Surrogate-model predictions

{"compound": "Rh(001) on MoSi2(001) (molybdenum disilicide structure)", "method": "estimated r2SCAN+rVV10", "remark": "this method has passed no lab check, and failed one on pairs that react", "work of separation [J/m²]": 5.53}
{"compound": "P63/m Nb3Te4(10-10) on R3m RbIO3(11-20)", "method": "estimated r2SCAN+rVV10", "remark": "this method failed a lab check: work of separation", "work of separation [J/m²]": 1.45}
{"compound": "Fm-3m YPo(100) on Fd-3m ScNi2(100)", "method": "estimated r2SCAN+rVV10", "work of separation [J/m²]": 1.81}
{"compound": "Sr2ZnN2(001) on top of Pb3O4(100)", "method": "estimated r2SCAN+rVV10", "work of separation [J/m²]": 0.99}
{"compound": "ThSe(100) on top of In4Se3(010)", "method": "estimated r2SCAN+rVV10", "remark": "this method failed a lab check: work of separation", "work of separation [J/m²]": 0.56}
{"compound": "KF(100) on top of BaI2(001)", "method": "estimated r2SCAN+rVV10", "work of separation [J/m²]": 0.3}
{"compound": "Be(0001) on LiCl(001) (rock salt structure)", "method": "estimated r2SCAN+rVV10", "remark": "this method failed a lab check: a work of adhesion's change between two substrates", "work of separation [J/m²]": 0.3}
{"compound": "Sb2S3(101) on top of MnSe(100)", "method": "estimated r2SCAN+rVV10", "work of separation [J/m²]": 0.6}
{"compound": "interface between Zn(0001) and rock salt-structured NbC(110)", "method": "estimated r2SCAN+rVV10", "remark": "this method has passed no lab check, and failed one on pairs that react", "work of separation [J/m²]": 2.6}
{"compound": "interface between AgMg(110) and rutile-structured RuO2(110)", "method": "estimated r2SCAN+rVV10", "remark": "this method has passed no lab check, and failed one on pairs that react", "work of separation [J/m²]": 2.69}
{"compound": "Pd3Sn(100) on top of Ir3Ge7(100)", "method": "estimated r2SCAN+rVV10", "work of separation [J/m²]": 3.3}
{"compound": "P6/mmm TiB2(0001) on P63/mmc Re(10-10)", "method": "estimated r2SCAN+rVV10", "work of separation [J/m²]": 6.05}